# ML estimates for known or invented materials (not first-principles results)

ML-DFT-r2SCAN run on Zn6Cu7 (space group R-3m, #166) finished: plasma frequency = 6.53 eV